Rough figures, taken from calculations and perturbed at random

| compound | symmetry | system | method | remark | result |
|---|---|---|---|---|---|
| In0.5Ga0.5As, with In and Ga in alternate (001) planes (the real alloy is mostly random) | - | Al interstitial carrying total charge +3 | approximate r2SCAN | - | migration enthalpy (within the (0 0 1) plane) 0.9 eV |
| monoclinic ZrO2 | P21/c | complex of Si at a Zr site and a F atom at an interstitial site | approximate HSE06 | the host may rearrange around Si_Zr–F_i(0); Si_Zr–F_i can rearrange into a lower defect; the host may rearrange around F_i(0); F_i can rearrange into a lower defect | binding energy (positive if they attract) (Si_Zr(0) + F_i(0) → Si_Zr–F_i(0)) 0.99 eV |
| zircon-type ZrSiO4 | - | Y at a Zr site | approximate HSE06 | - | location of ε(+1/0) above the valence band edge 0.06 eV |
| 4H-SiC | - | C_Si-H_i pair | approximate HSE06 | - | binding energy for E_F pinned at the conduction band's bottom 0.8 eV |